Surrogate-model predictions

When the chlorine-antimony pair (Cl_O–Sb_Zn) in zinc(II) oxide is calculated with ML-predicted HSE06, the binding energy (positive if they attract) (Fermi level at mid-gap) is -1.45 eV.
We ran estimated HSE06 on the yttrium-zirconium pair (Y_In–Zr_Ga) in IGZO in P2/m (alloy in an ordered configuration) and found that its binding energy (positive if they attract) (between neutral defects) is 0.12 eV.
We ran ML-predicted HSE06 on the iron-tin pair (Fe_In–Sn_In) in CuAu-I ordered In0.5Ga0.5As (alloy in an ordered configuration) (remark: shallow levels aren't counted) and found that its transition level above valence band (+1/0) is 0.13 eV.
When Mo_i diffusion in stannous oxide in P4/nmm (tetragonal, singly positive) is calculated with ML-predicted r2SCAN, the migration barrier is 0.9 eV.
We ran estimated HSE06 on Ga on Hf's site next to interstitial Cr in HfZrO4 in Pc (an ordered alloy) and found that its binding energy (positive if they attract) (Ga_Hf(-1) + Cr_i(-1) → Ga_Hf–Cr_i(-2)) is 0.53 eV.
When Zn on Al's site next to interstitial C in α-Al2O3 in R-3c is calculated with surrogate HSE06, the binding energy (positive if they attract) (Zn_Al(-1) + C_i(-1) → Zn_Al–C_i(-2)) is -0.04 eV.
We ran estimated HSE06 on the tellurium-sodium pair (Te_O–Na_i) in hafnium dioxide in Pca21 (remark: shallow levels aren't counted) and found that its transition level above valence band (-1/-3) is 5.76 eV.
When the boron-bismuth pair (B_C–Bi_C) in 4H-silicon carbide is calculated with ML-estimated HSE06, the binding energy (positive if they attract) (B_C(-1) + Bi_C(+1) → B_C–Bi_C(0)) is 0.74 eV.
We ran ML-predicted r2SCAN on B_i diffusion in yttrium oxyfluoride in R-3m (rhombohedral, singly positive) and found that its migration barrier is 1.09 eV.
We ran ML-predicted HSE06 on B on Zn's site next to interstitial Na in zinc-blende ZnS in F-43m (remark: shallow levels aren't counted) and found that its transition level below conduction band (+2/0) is 0.8 eV.
We ran ML-predicted HSE06 on the fluorine-titanium pair (F_O–Ti_La) in hexagonal lanthanum(III) oxide in P-3m1 and found that its binding energy (positive if they attract) (between neutral defects) is 0.95 eV.
When interstitial F next to interstitial H in zinc-blende AlAs in F-43m is calculated with ML-estimated HSE06, the binding energy (positive if they attract) (F_i(-1) + H_i(-1) → F_i–H_i(-2)) is -0.31 eV.
When the cadmium-copper pair (Cd_Ga–Cu_i) in gallium(III) nitride is calculated with ML-predicted HSE06, the binding energy (positive if they attract) (between neutral defects) is 3.54 eV.
We ran surrogate HSE06 on the gold-zinc pair (Au_Si–Zn_Si) in silicon and found that its binding energy (positive if they attract) (Au_Si(0) + Zn_Si(0) → Au_Si–Zn_Si(0)) is 1.68 eV.
We ran estimated HSE06 on the arsenic-oxygen pair (As_N–O_N) in beta-silicon nitride in P63/m and found that its binding energy (positive if they attract) (As_N(0) + O_N(+1) → As_N–O_N(+1)) is 0.21 eV.
We ran surrogate HSE06 on Nb migration by the interstitial mechanism in C in Fd-3m (diamond-cubic, charge +2) and found that its migration barrier is 2.69 eV.